Estimated by a model fitted to DFT

zinc blende SiC, V_Si-F_C associate | estimated HSE06 | pairing energy (> 0 is attractive) for F_C (q = +1) + V_Si (q = -1) → (F_C–V_Si) (q = 0): 3.47 eV
α-Al2O3 [R-3c], Be on Al's site next to Li on Al's site | estimated HSE06 (remark: shallow levels aren't counted) | trap depth E_c − E_t (2−/3−): 5.55 eV
monoclinic HfO2, P_Hf-Nb_Hf associate | ML-HSE06 (remark: shallow levels aren't counted) | trap level E_t − E_v (2+/+): 3.82 eV
baddeleyite (ZrO2), H_i-Cl_i associate | surrogate HSE06 (remark: shallow levels aren't counted) | trap depth E_c − E_t (3+/2+): 4.89 eV
zinc blende ZnTe, W_i migration, q = +4 | ML-estimated r2SCAN | migration barrier: 1.57 eV
cubic GaP, Ni_i-Be_Ga associate | surrogate HSE06 (remark: shallow levels aren't counted) | trap level E_t − E_v (+/0): 0.47 eV
wurtzite ZnO [P63mc], N_i-Fe_i associate | surrogate HSE06 (remark: shallow levels aren't counted) | trap level E_t − E_v (+/0): 2.13 eV
zinc-blende AlAs [F-43m], Mg on Al's site next to Ti on Al's site | ML-predicted HSE06 | pairing energy (> 0 is attractive) for Mg_Al (q = -1) + Ti_Al (q = 0) → (Mg_Al–Ti_Al) (q = -1): 0.06 eV
zinc blende InP, Cr_i migration, q = +2 | ML-estimated r2SCAN | migration barrier: 0.97 eV
cuprite (Cu2O), Sc_Cu-Cd_Cu associate | ML-estimated HSE06 | pairing energy (> 0 is attractive) for neutral defects: 0.5 eV
wurtzite GaN [P63mc], Ga_i-La_Ga associate | estimated HSE06 | pairing energy (> 0 is attractive) for La_Ga (q = 0) + Ga_i (q = +3) → (La_Ga–Ga_i) (q = +3): 0.96 eV
CuAu-I ordered In0.5Ga0.5As, Ti_Ga-Ba_In associate, an ordered alloy | ML-estimated HSE06 | pairing energy (> 0 is attractive) for neutral defects: 0.91 eV
InGaZnO4 [P2/m], Li on Ga's site next to Se on O's site, an ordered alloy | estimated HSE06 (remark: shallow levels aren't counted) | trap level E_t − E_v (0/−): 1.84 eV
periclase (MgO), O_i-F_O associate | ML-HSE06 (remark: shallow levels aren't counted) | trap level E_t − E_v (+/−): 3.37 eV
diamond cubic Si [Fd-3m], C on Si's site next to O on Si's site | ML-predicted HSE06 (remark: shallow levels aren't counted) | trap level E_t − E_v (+/0): 0.44 eV
WS2 [P63/mmc], Br migration by the interstitial mechanism, bulk 2H, charge -1 | ML-estimated r2SCAN | migration barrier: 1.04 eV